A fitted model's guesses for known or invented materials

| Compound | Space group | Method | Remark | Maximum zone-center phonon frequency (no LO-TO splitting) [cm^-1] |
|---|---|---|---|---|
| AlSiS<sub>3</sub> | Cmc2<sub>1</sub> | ML-r2SCAN+rVV10 | without LO-TO splitting | 563 |
| PtYLiRb<sub>4</sub>F<sub>14</sub> | P-3 | ML-DFT-r2SCAN | without LO-TO splitting | 608 |
| Ba2TiO4 | C2/m | ML-r2SCAN0 | without LO-TO splitting | 817 |
| SrYHf4N7 | P63mc | ML-DFT-r2SCAN | without LO-TO splitting | 738 |
| VNbRaO<sub>6</sub> | P3 | ML-DFT-r2SCAN | without LO-TO splitting | 812 |
| Ga2SnGeTeSe2 | P21/c | ML-DFT-r2SCAN | without LO-TO splitting | 267 |
| GaPbCa<sub>2</sub>F<sub>9</sub> | P-1 | ML-r2SCAN+rVV10 | without LO-TO splitting | 537 |
| W<sub>3</sub>Cr<sub>2</sub>O<sub>12</sub> | Pbcn | ML-r2SCAN+U | without LO-TO splitting | 1059 |
| FeCoMg<sub>30</sub>O<sub>32</sub> | P4/mmm | ML-r2SCAN+U | without LO-TO splitting | 646 |
| CsCuSrF6 | P42nm | ML-DFT-r2SCAN | without LO-TO splitting | 541 |
| Ga<sub>2</sub>Sc<sub>2</sub>Hf<sub>2</sub>Se<sub>5</sub>O<sub>5</sub> | P1 | ML-DFT-r2SCAN | without LO-TO splitting | 679 |
| Bi3SbSe6 | Cm | ML-r2SCAN+rVV10 | without LO-TO splitting | 195 |
| RaMnAs<sub>2</sub>O<sub>8</sub> | P-4m2 | ML-r2SCAN+U | without LO-TO splitting | 922 |
| V<sub>2</sub>EuSr<sub>2</sub>O<sub>8</sub> | R-3m | ML-r2SCAN+U | without LO-TO splitting | 889 |
| Co<sub>2</sub>Cr<sub>2</sub>Sr<sub>3</sub>O<sub>11</sub> | P2<sub>1</sub>/c | ML-r2SCAN+U | without LO-TO splitting | 893 |
| ZnMgS<sub>2</sub> | Pna2<sub>1</sub> | ML-r2SCAN+rVV10 | without LO-TO splitting | 366 |
| iron trialuminide (FeAl<sub>3</sub>) | Pm-3m | ML-DFT-r2SCAN | without LO-TO splitting | 403 |
| V<sub>2</sub>Ti<sub>2</sub>TlKO<sub>10</sub> | P2<sub>1</sub> | ML-r2SCAN+U+rVV10 | without LO-TO splitting | 992 |
| AlMn<sub>3</sub>C | Pm-3m | ML-DFT-r2SCAN | without LO-TO splitting | 664 |
| MnGeSn<sub>2</sub>O<sub>6</sub> | Im-3m | ML-r2SCAN+U | without LO-TO splitting | 705 |
| Ti<sub>8</sub>MnCo<sub>4</sub> | C2/m | ML-DFT-r2SCAN | without LO-TO splitting | 321 |
| ScLaSr<sub>3</sub>N<sub>4</sub> | Cm | ML-DFT-r2SCAN | without LO-TO splitting | 581 |
| ScLaSrSiO<sub>6</sub> | F-43m | ML-DFT-r2SCAN | without LO-TO splitting | 817 |
| CdBa<sub>3</sub>Sb<sub>2</sub>O<sub>9</sub> | P6<sub>3</sub>/mmc | ML-r2SCAN+U | without LO-TO splitting | 769 |